| crystal | symmetry | method | remark | highest zone-center phonon [cm-1] |
|---|---|---|---|---|
| RbAl3(SeO3)2F6 | P6_3mc, No. 186 | ML-r2SCAN meta-GGA | without LO-TO splitting | 947 |